Estimates, from a fitted model

For each compound: ML-estimated volume per atom [Å³/atom]; ML-estimated shear modulus [GPa]; ML-estimated bulk modulus [GPa]; ML-estimated formation enthalpy per atom [eV/atom]; ML-estimated Young's modulus [GPa]
Tm2WO6, 12.20 77 170 -3.28 197
K3FeSi2O7, 14.95 28 64 -2.56 73
SrCaAlF7, 13.19 36 69 -4.12 90
YNdAg3, 22.9 24 69 -0.33 65
Nd5In11Fe6, 21.7 31 74 -0.36 84
Pr2.85Ce0.15SnN0.9O0.05, 25.2 41 75 -1.12 102
V3H14C6N2O6, 9.76 13 21 -0.71 31.6
CsTeCl2Br, 34.8 6.7 13 -1.25 17.4